At the ML-r2SCAN level, LiHf2(PO4)3 (R-3c) shows a hole mass of 2.3 m_e.
According to ML-r2SCAN, NdGeF7 (P21/c) has a hole mass of 23 m_e.
At the ML-r2SCAN+rVV10 level, Rb4NpAsAuSe6 (Cc) shows a hole mass of 7 m_e.
At the ML-r2SCAN+rVV10 level, Y2Te5 (I4/m) shows a hole mass of 0.4 m_e.
According to ML-r2SCAN, Cs2Sr2YScS6 (C2/c) has a hole mass of 1.1 m_e.
At the ML model of a calculation of effective masses (r2SCAN on HSE06+D3's structure, without spin-orbit coupling) level, FSe (R3m) shows a mean hole mass of 1.4 mₑ.
According to ML-r2SCAN+rVV10, NaAc5S8 (I-4) has a hole mass of 1.4 m_e.
At the ML-r2SCAN+rVV10 level, C12H26Cl2N2O4Cu (P-1) shows a hole mass of 22 m_e.
According to ML-r2SCAN+rVV10, Rb2LiGdI3Cl3 (P3) has a hole mass of 2.5 m_e.
At the ML-r2SCAN level, HgZnSe2 (I-42d) shows a hole mass of 0.6 m_e.
At the ML-r2SCAN level, Sr3(BO3)P (P63/mmc) shows a hole mass of 1.8 m_e.
According to ML-r2SCAN, Na4Sn2Si3O12 (R-3c) has a hole mass of 3.1 m_e.
At the ML-r2SCAN level, MnZnTe2O6 (Pbca) shows a hole mass of 10 m_e.
At the ML-r2SCAN+rVV10 level, NaAgSnCl6 (P312) shows a hole mass of 5 m_e.
According to ML-r2SCAN+U, Sm2MnScO6 (P-1) has a hole mass of 6 m_e.
At the ML-r2SCAN+rVV10, averaged at 300 K level, CdZnInOCl5 (C2/m) shows a mean hole mass of 3.1 mₑ.
According to ML-r2SCAN+rVV10, Na6GaAsSe3S3 (P213) has a hole mass of 8 m_e.
At the ML-r2SCAN+rVV10 level, Ag2NpBr6 (P-31m) shows a hole mass of 2.2 m_e.
At the ML-r2SCAN+rVV10 level, C12H12Br4N2O4 (C2/c) shows a hole mass of 6 m_e.
According to ML-r2SCAN+U, averaged at 300 K, KCa2PuO6 (R3) has a mean hole mass of 10 mₑ.
At the ML-r2SCAN level, Ag2HfSb2O6 (C2/m) shows a hole mass of 0.8 m_e.
According to ML-r2SCAN+U+rVV10, MoW2Br27O3 (P1) has a hole mass of 7 m_e.
According to ML-r2SCAN+rVV10, NiOF2 (C2/m) has a hole mass of 13 m_e.
According to ML-r2SCAN, CdGaAsS (Pmm2) has a hole mass of 0.30 m_e.
At the ML-r2SCAN+rVV10 level, C12H36Cl2MoSb4 (I-42m) shows a hole mass of 14 m_e.
According to ML-r2SCAN+rVV10, SrGa2Se4 (strontium selenogallate) (I422) has a hole mass of 0.8 m_e.
According to ML-r2SCAN, CaAs2S4 (P21/c) has a hole mass of 1.4 m_e.
According to ML-r2SCAN, Li8LaMg8Ga7N16 (P-1) has a hole mass of 1.9 m_e.
At the ML-r2SCAN+U level, RbInPtCl6 (Cm) shows a hole mass of 9 m_e.
At the ML-r2SCAN, averaged at 300 K, over all directions level, Cr3IrO6 (R-3) shows a mean hole mass of 5 mₑ.
According to ML-r2SCAN+rVV10, Tl3IrPu2Te6 (C2/m) has a hole mass of 0.8 m_e.
According to ML-r2SCAN+rVV10, C6H11ClN2O (P-1) has a hole mass of 7 m_e.